Estimates, from a fitted model

For each compound: ML-estimated static relative permittivity; ML-estimated thermal conductivity [W/mK]; ML-estimated band gap [eV]; ML-estimated formation enthalpy [eV/atom]
Ba2Dy0.02Yb0.98NbCe0.018O6.04, 34.4, 3.0, 3.87, -3.46
K2ZnSiO4, 7.6, 2.2, 5.32, -2.51
LiAlSi1.85Ti0.15O6, 8.8, 5.8, 4.71, -3.13
Rb3As5O9, 7.1, 1.6, 3.91, -1.62
AgH4ClO2, 7.0, 1.1, 4.54, -0.85
TaInNi2O6, 14.9, 4.9, 2.99, -2.05
Se0.92Te0.08, 13.7, 1.0, 1.69, 0.02
K3Zn(LaO2)5, 19.6, 1.5, 4.67, -3.05
Y3SbO7, 19.7, 2.0, 4.85, -3.32
Ba2PrTaO6, 40.3, 1.8, 4.28, -3.41
silver tantalum niobium oxide AgTa0.81Nb0.19O3 [Pbcm, No. 57], 291, 1.8, 3.04, -2.20
Cu2SiO4, 7.6, 5.4, 2.60, -1.79
samarium zinc oxide Sm2ZnO4, 15.4, 3.5, 4.31, -3.20
PrAg3CSO7, 12.0, 0.68, 3.18, -1.53
Al2As3BrO12Pb3, 20.8, 1.4, 3.76, -1.87
HfCrO5, 11.2, 4.2, 2.29, -2.54